Surrogate-model predictions

Cmcm InI(001) on Pnma Sr2Si(010) by ML-r2SCAN+rVV10 -> work of separation 1.23 J/m²
I41/amd Sn(110) on Fm-3m HoTe(100) by ML-r2SCAN+rVV10 -> work of separation 1.22 J/m²
Mo2N(001) on top of NdPdBi(100) by ML-r2SCAN+rVV10 (remark: this method failed a lab check: work of separation) -> work of separation 2.11 J/m²
SrPd5(11-21) on top of Ca2Ge(001) by ML-r2SCAN+rVV10 (remark: this method failed a lab check: work of separation) -> work of separation 2.31 J/m²
Re(0001)–LaGaO3(120) (orthorhombic perovskite type) interface by ML-r2SCAN+rVV10 (remark: this method failed a lab check: a work of adhesion's change between two substrates) -> work of separation 1.66 J/m²
ZrGe2(010) on top of Cu2GeS3(010) by ML-r2SCAN+rVV10 (remark: this method failed a lab check: work of separation) -> work of separation 1.83 J/m²
YSb(100) on top of CsCuO(100) by ML-r2SCAN+rVV10 (remark: this method failed a lab check: work of separation) -> work of separation 0.93 J/m²
WC(10-10) on top of LaLuO3(100) by ML-r2SCAN+rVV10 (remark: this method failed a lab check: work of separation) -> work of separation 1.79 J/m²
PdTe(10-10) on top of TaN(10-10) (P-62m) by ML-r2SCAN+rVV10 -> work of separation 2.01 J/m²
Zr(0001) on top of ScPt(111) by ML-r2SCAN+rVV10 -> work of separation 3.53 J/m²
trigonal GeO2(10-10) on top of MgAl2C2(0001) by ML-r2SCAN+rVV10 -> work of separation 2.5 J/m²
1T'-MoTe2(001) on top of cubic ZrO2(111) by ML-r2SCAN+rVV10 (remark: this method failed a lab check: work of separation) -> work of separation 0.43 J/m²